{"compound": "amorphous Sb61La25Sc14 oxide", "method": "ML-r2SCAN", "remark": "a learned potential made the glass", "estimated band gap including tail states [eV]": 3.06}